Surrogate-model predictions

The nearest-neighbour pair of a single Cl interstitial and one Na atom in place of a host Mg atom in rock-salt MgO was studied in estimated HSE06, where its Fermi-level-dependent binding energy at the conduction band's bottom equals 0.02 eV.
An extra, interstitial potassium atom beside an iron interstitial in c-Si was studied in ML-estimated HSE06, where its complex binding energy, Fe_i(+1) + K_i(+1) → Fe_i–K_i(+2) equals -0.2 eV.
Within surrogate HSE06, carbon in place of one oxygen atom paired with an extra, interstitial sodium atom in β-Ga2O3 is found to have a binding energy with the Fermi level at the conduction band's bottom of 1.07 eV.
The Be_Al-N_O pair in corundum (Al2O3) was studied in ML-estimated HSE06, where its binding energy in the neutral charge state equals 1.26 eV.
Y on the Ga site beside Li substituting for Ga in wurtzite GaN (P63mc) was studied in ML-HSE06, where its energy gain upon Li_Ga(-2) + Y_Ga(0) → Li_Ga–Y_Ga(-2) equals 0.16 eV.
The Ga_As-P_As complex in zinc-blende GaAs (F-43m) was studied in ML-HSE06, where its binding energy for E_F pinned at the valence band's top equals 0.17 eV.
Within ML-predicted HSE06, Sc in place of one Al atom paired with a Li atom at an interstitial site in wurtzite AlN is found to have a pair binding energy for a Fermi level at mid-gap of 0.18 eV.
Within ML-HSE06, a Cl_i interstitial paired with an O atom at an interstitial site in diamond-cubic Ge (Fd-3m) is found to have an association energy for Cl_i(+1) + O_i(0) → Cl_i–O_i(+1) of 0.62 eV.
The 1NN complex of one Ge atom in place of a host Si atom with C on the Si sublattice in 3C-SiC was studied in ML-predicted HSE06, where its E_B (neutral) equals 0.02 eV.
Within ML-estimated HSE06, interstitial Cl beside Br in place of one Te atom in sphalerite-type CdTe is found to have an association energy for Br_Te(+1) + Cl_i(-1) → Br_Te–Cl_i(0) of 0.65 eV.
Within surrogate HSE06, interstitial Be next to interstitial Cr in cubic BN is found to have a binding energy (positive if they attract) (between neutral defects) of 1.82 eV.
Within ML-estimated HSE06, W on the Sc site next to a missing Sc atom in cubic Sc2O3 (Ia-3) is found to have a binding energy (positive if they attract) (W_Sc(+3) + v_Sc(-3) → W_Sc–v_Sc(0)) of 2.9 eV.
The nearest-neighbour configuration of one La atom in place of a host Ga atom and Hf on the In sublattice in InGaZnO4 (P2/m) (an ordered alloy) was studied in ML-HSE06, where its pair binding energy at total charge +1 equals 0.18 eV.
One La atom in place of a host Zn atom next to the H interstitial in wurtzite ZnO was studied in estimated HSE06, where its binding energy (positive if they attract) (La_Zn(+1) + H_i(+1) → La_Zn–H_i(+2)) equals -0.37 eV.
The Li-on-Zr substitution next to Sn on the Zr sublattice in monoclinic ZrO2 (P21/c) was studied in estimated HSE06, where its binding energy of the neutral pair equals 0.33 eV.
Within ML-HSE06, one Hf atom in place of a host Si atom paired with B occupying one Si site at nearest-neighbour distance in α-quartz SiO2 is found to have a binding energy (positive if they attract) (B_Si(-1) + Hf_Si(0) → B_Si–Hf_Si(-1)) of 0.31 eV.
Within ML-HSE06, the first-neighbour pair formed by Cd occupying one Hf site and Lu occupying one Hf site in monoclinic HfO2 is found to have an energy gain upon Cd_Hf(-2) + Lu_Hf(-1) → Cd_Hf–Lu_Hf(-3) of -0.33 eV.
Within ML-predicted HSE06, a cobalt atom at an interstitial site beside substitutional aluminum on the zirconium sublattice in Hf0.5Zr0.5O2 in hafnia's polar orthorhombic form, with Hf and Zr in alternate (001) planes is found to have a pair binding energy (Al_Zr(-1) + Co_i(+3) → Al_Zr–Co_i(+2)) of 1.53 eV.
Within ML-predicted HSE06, Li in place of one Si atom paired with a Fe atom at an interstitial site in sinoite (Si2N2O) is found to have a binding energy of the +1 complex of 2.74 eV.